Calculated results with some random noise added

We ran approximate hybrid DFT (HSE06) on Sc on Al's site next to a vacancy of N in wurtzite AlN (P63mc) and found that its transition level ε(+2/+3) measured from the VBM is 0.72 eV.

When the V_Ga–Hᵢ pair in beta-Ga₂O₃ (C2/m, no. 12) is calculated with approximate hybrid DFT (HSE06) (remark: v_Ga–H_i can rearrange into a lower defect), the transition level ε(−2/−1) measured from the VBM is 1.65 eV.

We ran approximate hybrid DFT (HSE06) on the Ge_Si–Ge_Si pair in α-quartz SiO₂ (remark: Ge_Si–Ge_Si(-2) has rearranged away from the named sites; some electrons of Ge_Si–Ge_Si(-2) may be the host's own; the host may rearrange around Ge_Si–Ge_Si(-2)) and found that its transition level ε(−2/0) measured from the VBM is 6.97 eV.

We ran approximate hybrid DFT (HSE06) on the F_O–Nᵢ pair in monoclinic HfO₂ (remark: F_O–N_i(-2) can rearrange into a lower defect; F_O–N_i can rearrange into a lower defect; at or just beyond a band edge in HSE06) and found that its transition level ε(−4/−2) measured from the VBM is 5.34 eV.

When the Fe_Ga–Beᵢ pair in wurtzite GaN is calculated with approximate hybrid DFT (HSE06), the transition level ε(+1/+2) measured from the VBM is 1.36 eV.

When Zr on Sc's site next to interstitial H in cubic Sc2O3 (Ia-3) is calculated with approximate hybrid DFT (HSE06), the transition level ε(−2/0) measured from the VBM is 5.2 eV.

We ran approximate hybrid DFT (HSE06) on the Al_Hf–Ta_Hf pair in ZrHfO₄ (Pc, no. 7) (ordered alloy structure) and found that its transition level ε(−1/0) measured from the VBM is 4.7 eV.

We ran approximate hybrid DFT (HSE06) on Si on Zr's site next to Ta on Zr's site in monoclinic ZrO2 (P21/c) (remark: some electrons of Si_Zr–Ta_Zr(-2) may be the host's own) and found that its transition level ε(−2/−1) measured from the VBM is 5.19 eV.

We ran approximate hybrid DFT (HSE06) on Mg on In's site next to Ti on In's site in bixbyite In2O3 (Ia-3) and found that its transition level ε(0/+1) measured from the VBM is 0.5 eV.

We ran approximate hybrid DFT (HSE06) on P on C's site next to interstitial C in C (Fd-3m) (remark: P_C–C_i(+1) is lower with its parts further apart) and found that its transition level ε(+1/+2) measured from the VBM is -0.32 eV.

We ran approximate hybrid DFT (HSE06) on the Te_Si–Fᵢ pair in diamond cubic Si and found that its transition level ε(0/+1) measured from the VBM is 1.62 eV.

We ran approximate hybrid DFT (HSE06) on the Hf_Al–N_O pair in theta-Al₂O₃ and found that its transition level ε(0/+1) measured from the VBM is 1.68 eV.